Surrogate-model predictions

| Formula | Space group | Case | Functional | Binding energy for Bi_C(-1) + N_C(+1) → Bi_C–N_C(0) [eV] |
|---|---|---|---|---|
| 4H-SiC | P63mc | bismuth at a carbon site next to nitrogen on the carbon site | surrogate HSE06 | 0.81 |